Estimates, from a fitted model

For each compound: ML-estimated Debye temperature [K]; ML-estimated average atomic volume [Å³ per atom]
CdNi1.17Pt0.08Sb = 245 18.46
Rb<sub>2</sub>Pt<sub>3</sub>O<sub>3</sub> = 177 19.81
ZrAu<sub>3</sub>Pd<sub>15</sub>Ge<sub>3</sub> = 255 15.25
Ni<sub>0.7</sub>Pr<sub>2.3</sub>Sn = 192 27.5
LuSn3 = 181 24.9
LaIr<sub>2</sub>B<sub>2</sub>C = 353 13.13
FeAl<sub>2</sub> = 596 13.07
Au<sub>0.27</sub>Pd<sub>0.73</sub>S<sub>2</sub> = 238 19.37
Li<sub>2</sub>Cu<sub>7</sub>Se<sub>4</sub>Br<sub>4</sub>O<sub>14</sub> = 265 15.32
YP<sub>2</sub> [Fddd] = 405 20.2
Ba<sub>2</sub>Zn<sub>2</sub>NiSe<sub>2</sub>O<sub>2</sub> = 242 19.36
H2TeZn2O4 = 287 12.66
BaSi3 = 337 23.4
Na<sub>2</sub>NiH<sub>6</sub> = 410 9.92
TaAlCu<sub>2</sub> = 302 13.96
MgAgP = 324 17.99
CaIn<sub>4</sub> = 171 26.7
Ni2As = 298 12.21
GaAs<sub>0.42</sub>P<sub>0.58</sub> = 391 21.2
RbLaFe4As4 = 276 20.0
MnBi<sub>2</sub> = 144 26.3
YV<sub>6</sub>Ge<sub>6</sub> = 520 15.26
V3PbN = 321 13.54
AsSeS [P213] = 169 25.4